These calculated values have been blurred a little, so none is exact.

The entry for La<sub>2</sub>Ni<sub>3</sub> on β-Ga<sub>2</sub>O<sub>3</sub>(-201) (remark: this method failed its lab check) records the approximate r2SCAN with HSE06 band edges Schottky barrier height for holes as 4.27 eV.
The approximate r2SCAN with HSE06 band edges prediction for the Schottky barrier height for holes of ScSi on Si(001), with Cl segregated at the interface (remark: this method failed its lab check) is about -0.1 eV.
When Ti<sub>2</sub>AlC on AlGaN<sub>2</sub>(000-1) (remark: this method failed its lab check) is treated with approximate r2SCAN with HSE06 band edges, the Schottky barrier height for holes is about 3.93 eV.
In the case of trigonal CaZn<sub>2</sub>As<sub>2</sub>(0001) contacted by tetragonal NbAs(001) (remark: this method failed a lab check: a barrier's change between two metals on one substrate), the Schottky barrier height for holes from approximate r2SCAN+rVV10 with HSE06 band edges is about 0.7 eV.
Note on the interface between Hf<sub>3</sub>Ca and amorphous Al<sub>2</sub>O<sub>3</sub> (remark: a learned potential made the glass; doubtful): Schottky barrier height for holes with approximate r2SCAN with HSE06 band edges is about 5.46 eV.
[approximate r2SCAN with HSE06 band edges] The Schottky barrier height for holes for Ni<sub>2</sub>Ga<sub>3</sub> on InGaAs<sub>2</sub>(001) (remark: this method failed its lab check) is 0.94 eV.
At the approximate r2SCAN+rVV10 with HSE06 band edges level, the Schottky barrier height for holes for tetragonal CuInTe<sub>2</sub>(110) contacted by tetragonal RuO<sub>2</sub>(100) (remark: this method failed a lab check: a barrier's change between two metals on one substrate) is about -0.03 eV.
Question: For a film of amorphous Al<sub>0.7</sub>Ta<sub>0.3</sub>O<sub>1.8</sub> on ML MoTe<sub>2</sub> (remark: a learned potential made the glass; this method failed its lab check), what is the hole barrier height in approximate r2SCAN with hybrid band edges? Answer: 3.8 eV.
Within approximate r2SCAN+rVV10 with HSE06 band edges, the Schottky barrier height for holes for orthorhombic CdP<sub>2</sub>(100) contacted by tetragonal RuO<sub>2</sub>(100) (remark: this method failed a lab check: a barrier's change between two metals on one substrate) comes to about 0.71 eV.
The predicted hole barrier height for a film of amorphous Pr<sub>0.7</sub>La<sub>0.3</sub>O<sub>0.91</sub>N<sub>0.39</sub> on GaN (remark: a learned potential made the glass; 4f levels left out), using approximate r2SCAN with hybrid band edges, is about -1.10 eV.
Entry for cubic SrSe(100) contacted by hexagonal Ho(0001) (remark: this method failed a lab check: a barrier's change between two metals on one substrate; 4f levels left out): approximate r2SCAN+rVV10 with HSE06 band edges Schottky barrier height for holes = about 2.83 eV.
When Pm-3m LaSn3(110) on Imma Zn2SnO4(010) [spinel (110)] (remark: this method failed a lab check: a barrier's change between two metals on one substrate) is treated with approximate r2SCAN+rVV10 with HSE06 band edges, the Schottky barrier height for holes is 2.62 eV.
